CoAgO2 (space group C2/m) (T/K = 300) was studied in ML-r²SCAN+U, where its isotopically pure lattice thermal conductivity equals 64 W/(m K). Within ML-DFT (r2SCAN), Zn2PdO4 (space group Cmmm) (T/K = 300) is found to have an isotopically pure lattice thermal conductivity of 8 W/(m K). Zn2GaO2N (space group R3m) (temperature: 300) was studied in ML-DFT (r2SCAN), where its mean lattice thermal conductivity with one isotope of each element at 300 K by the Boltzmann equation in r2SCAN equals 52 W/(m K). CuGa3O6 (space group P-31m) (T/K = 300) was studied in ML-DFT (r2SCAN), where its isotopically pure lattice thermal conductivity equals 15 W/(m K). Within ML-r²SCAN+rVV10, SrS3 (space group Pc) is found to have a mean lattice thermal conductivity with one isotope of each element at 300 K by the Boltzmann equation in r2SCAN of 0.8 W/(m K). Ga4HfO8 (space group C2/m) was studied in ML-DFT (r2SCAN), where its mean lattice thermal conductivity with one isotope of each element at 300 K by the Boltzmann equation in r2SCAN equals 11 W/(m K). RaSrZr2O6 (space group P4/mmm) was studied in ML-DFT (r2SCAN), where its mean lattice thermal conductivity with one isotope of each element at 300 K by the Boltzmann equation in r2SCAN equals 4 W/(m K). Within ML-DFT (r2SCAN), SrSbO3 (space group P4/mbm) is found to have a mean lattice thermal conductivity with one isotope of each element at 300 K by the Boltzmann equation in r2SCAN of 2.1 W/(m K). Within ML-DFT (r2SCAN), AgNaF4 (space group P21/c) (T/K = 300) is found to have an isotopically pure lattice thermal conductivity of 1.5 W/(m K). Within ML-r²SCAN+rVV10, Ba3CaH2S3 (space group P4/mmm) is found to have a mean lattice thermal conductivity with one isotope of each element at 300 K by the Boltzmann equation in r2SCAN of 3 W/(m K). CaFeC2 (space group Cc) was studied in ML-DFT (r2SCAN), where its mean lattice thermal conductivity with one isotope of each element at 300 K by the Boltzmann equation in r2SCAN equals 10 W/(m K). Sc3AgSnS7 (space group P63) (T/K = 300) was studied in ML-DFT (r2SCAN), where its isotopically pure lattice thermal conductivity equals 1.4 W/(m K). Mg2BeTe3 (space group Cc) was studied in ML-DFT (r2SCAN), where its mean lattice thermal conductivity with one isotope of each element at 300 K by the Boltzmann equation in r2SCAN equals 13 W/(m K). Sr3Ca6HgP8 (space group I41) was studied in ML-DFT (r2SCAN), where its mean lattice thermal conductivity with one isotope of each element at 300 K by the Boltzmann equation in r2SCAN equals 1.9 W/(m K). La2ZrO5 (space group Pnma) (T/K = 300) was studied in ML-DFT (r2SCAN), where its isotopically pure lattice thermal conductivity equals 4 W/(m K). Within ML-DFT (r2SCAN), LaB8Sb2As5P6 (space group P-1) is found to have a mean lattice thermal conductivity with one isotope of each element at 300 K by the Boltzmann equation in r2SCAN of 11 W/(m K).